Output of a DFT surrogate for real and hypothetical materials.

Formula; Space group; Theory; Birefringence
V16Se15S; P-3m1; ML-r2SCAN; 0.24
MgBa4O5; Immm; ML-r²SCAN+U and HSE06; 0.03
CaI2; P-62m; ML-r²SCAN and r²SCAN+rVV10; 0.05
Ra2HfS4; Pbam; ML-HSEsol, of the electrons alone, at long wavelengths; 0.16
Ni4As2O9; P21; ML-HSE06; 0.03
Ca3GeO; I212121; ML-r²SCAN and r²SCAN+rVV10; 0.04
Ge2Co(SeO3)2Cl2; Pnnm; ML-HSE06; 0.10
SmGdTl2P4Se12; P-1; ML-r²SCAN and r²SCAN+rVV10; 0.19
V2Cr3In2F21; C2; ML-HSE06; 0.03
Y2PaNbO8; P63; ML-r2SCAN; 0.06
GdTa7O19; P-6c2; ML-r²SCAN and HSE06; 0.05
Cs3GaO3; P21/c; ML-r²SCAN and r²SCAN+rVV10; 0.04
LiCrMo2O8; P-1; ML-HSE06; 0.08
K2LiScCl6; R-3m; ML-r²SCAN and r²SCAN+rVV10; 0.01
ScBiTe3; P21/m; ML-r²SCAN and r²SCAN+rVV10; 0.67
ScAlTiO5; Amm2; ML-r²SCAN, of the electrons alone, at long wavelengths; 0.08
Cu2Ga2Se3S; Pmn21; ML-HSEsol, of the electrons alone, at long wavelengths; 0.05
HgZn3Te4; P3m1; ML-HSE06; 0.04
Na2PrIO6; P21; ML-r²SCAN, of the electrons alone, at long wavelengths; 0.03
Sr4GeSe5; I4; ML-r²SCAN and r²SCAN+rVV10; 0.09
La2AgFeO2Te2; P-4m2; ML-HSE06; 0.17
Pb2FeNbO6; R3; ML-HSE06; 0.08
Be2B2O5; Ima2; ML-r²SCAN, of the electrons alone, at long wavelengths; 0.08
Ca2Lu2Si2O9; P21/c; ML-r2SCAN; 0.03